Machine-learning estimates, not calculations

Ti$_3$AlN (110)/YIr$_2$ (100) interface
functional: estimated r2SCAN+rVV10
work of separation per unit area: 4.49 J/m2

Pmn21 Ag3AsS4(010) on I222 Ag2BaSnS4(010)
functional: estimated r2SCAN+rVV10
work of separation per unit area: 0.44 J/m2

RuAl (110)/Mo$_2$N (001) interface
functional: estimated r2SCAN+rVV10
work of separation per unit area: 3.87 J/m2

I4/mmm Pt2Si(101) on P2/c YTaO4(010)
functional: estimated r2SCAN+rVV10
remark: this method failed a lab check: work of separation
work of separation per unit area: 0.65 J/m2